## magnesium cadmium vanadium oxide (MgCd<sub>2</sub>V<sub>2</sub>O<sub>8</sub>) (P2<sub>1</sub>/c), Zr-on-vanadium substitution (Zr<sub>V</sub>)
ML-r2SCAN with HSE06 band edges results
remark: further charges may be stable
transition level above valence band (+1/0): 1.1 eV

## glassy Zr<sub>0.42</sub>Ta<sub>0.3</sub>Ti<sub>0.28</sub>O<sub>x</sub>
ML-r2SCAN+rVV10 results
remark: a learned potential made the glass
formation energy: -3.4 eV/atom